These calculated values have been blurred a little, so none is exact.

Approximate HSE06 puts the (-2/-3) level relative to the valence band maximum for N on Se's site next to a vacancy of Zn in zinc-blende ZnSe (F-43m) (remark: N_Se–v_Zn can rearrange into a lower defect) at 2.4 eV.
With the approximate HSE06 functional, the dopant energy difference (Si0.5Ge0.5 interior minus Si interior) for tellurium substituted for germanium or silicon at the interface of Si0.5Ge0.5 grown on Si(001) (at a coverage of 1.69 × 10¹⁴ atoms cm⁻²) (remark: the alloy is an ordered stand-in) works out to about -0.01 eV.
When W(110) [Im-3m] on a Pd2Si(10-10) [P-62m] substrate is treated with approximate r2SCAN+rVV10, the work of separation is about 4.59 J/m².
Modelling an AlGaSb (Al content 31.25%)/In0.0625Al0.8125Ga0.125Sb heterostructure on InAs0.625Sb0.375(001) with approximate HSE06 with spin–orbit coupling, one finds that the VBO (Al0.3125Ga0.6875Sb − In0.0625Al0.8125Ga0.125Sb) is 0.26 eV.
According to approximate HSE06, the E_bind for neutral defects (positive if bound) for the W–O complex (W_Hf–O_i) in ordered Hf0.5Zr0.5O2 (Pc, monoclinic, ordered alloy structure) equals 3.22 eV.
The approximate r2SCAN functional places the migration barrier for 3D diffusion for migration of the O interstitial in Nb at 0.91 eV.
We report the approximate r2SCAN band line-up shift (Si0.75Ge0.25 minus Si) for C in place of Ge or Si at the interface of Si0.75Ge0.25 on Si(001) (1.69×10¹⁴ per cm²) (remark: the alloy is an ordered stand-in) as about -0.01 eV.
Within the approximate r2SCAN with HSE06 band edges approximation, the ΦBn for the Mg2Y/4H-SiC(000-1) contact (remark: this method failed its lab check) takes the value about 1.56 eV.
Approximate r2SCAN+rVV10 with HSE06 band edges predicts the CBO (PtSeS − ZrS2) for 1L-PtSeS/1L-ZrS2 to be 0.3 eV.
The short answer is that the approximate r2SCAN W_sep (unrelaxed) for a-SiO2 with an Os3Ir metal gate (remark: a learned potential made the glass) is about 0.9 J/m².
